ML estimates for real and hypothetical materials:

ML-r2SCAN with HSE06 band edges predicts that La3In on 4H-SiC(000-1) (remark: this method failed a lab check) has an electron barrier of 2.13 eV.

ML-HSE06 + spin-orbit coupling predicts that the junction between In0.125Ga0.875As0.6875P0.3125 and Al0.9375Ga0.0625As0.625Sb0.375 (substrate: In0.5Ga0.5Sb(001)) (remark: this method failed a lab check) has a hole barrier from the first layer into the second of 0.23 eV.

an ML model of the study of adsorption in HSE06 (starting from r2SCAN's structures) predicts that the (312) surface plane of La3Pd12ThS16 (Fm-3) has an adsorption energy of Cl by HSE06 of -1.15 eV.

ML-r2SCAN, quasi-harmonic to first order gives SnCu6Ru5 (Cm) a mean linear thermal expansion at 300 K by r2SCAN of 10.8 10⁻⁶/K.